Estimates, from a fitted model

ML-estimated total thermal conductivity [W/m·K]:
Cd0.63Zn0.21Be0.04Mg0.12Se 1.90
Sr2.92Ba0.08AlHO4 1.71
Hg0.85Cd0.15Te 0.86
ErAgS2 1.10
In2S2.2Te0.8 1.18
Nd2Lu2Ge6Bi2O21 (space group C2/m, #12) 1.77
SiAg2S3 0.274
CuB2W2 32.5
Sc0.12Yb1.88Si2O7 (space group C2/m) 4.50
Nb4TiSb2 6.8
GePbSe2 0.69
Na5SnP2.99Sb0.01 1.55
KCe0.98La0.02H2S2O9 1.98
FeBiS 3.19
YAl2Ni 27.4
SiTa4Se4 1.37